Neural-network predictions for possibly hypothetical materials.

At the ML-r2SCAN level, Be$_3$TiN$_3$ [Cmcm] shows a vibrational free energy (200 K) of 101 meV/atom.

According to ML-r2SCAN, barium fluoride [Pbcn] has a vibrational free energy (200 K) of 10 meV/atom.

According to ML-r2SCAN, Zn$_2$Cu$_2$As$_4$S$_7$O$_7$ [C2] has a vibrational free energy (200 K) of 34 meV/atom.

At the ML-r2SCAN+rVV10 level, ordered Sr$_{0.2}$Ca$_{0.8}$Se [C2/m] shows a vibrational free energy (200 K) of 2 meV/atom.

At the ML-r2SCAN level, BaMnSn2O6 [Pmn21] shows a vibrational free energy (200 K) of 46 meV/atom.

According to ML-r2SCAN, ordered Ba$_{0.5}$Ca$_{0.5}$O [Cmcm] has a vibrational free energy (200 K) of 26 meV/atom.

According to ML-r2SCAN, HfFe$_{23}$Ge$_2$C$_6$ [P4mm] has a vibrational free energy (200 K) of 37 meV/atom.

At the ML-r2SCAN level, RhGeF6 [P-1] shows a vibrational free energy (200 K) of 47 meV/atom.

At the ML-r2SCAN+rVV10 level, Sr$_2$Mn$_3$Sb$_2$P$_3$F$_{15}$ [P$\bar{1}$] shows a vibrational free energy (200 K) of 28 meV/atom.

According to ML-r2SCAN+rVV10, SnH$_7$C$_{14}$N$_5$F$_{10}$ [P$\bar{1}$] has a vibrational free energy (200 K) of 153 meV/atom.

At the ML-r2SCAN level, SrAl$_2$GeO$_3$N$_2$ [P2$_1$2$_1$2$_1$] shows a vibrational free energy (200 K) of 73 meV/atom.

According to ML-r2SCAN, CsBa4CuO4(CO3)2 [I-42m] has a vibrational free energy (200 K) of 52 meV/atom.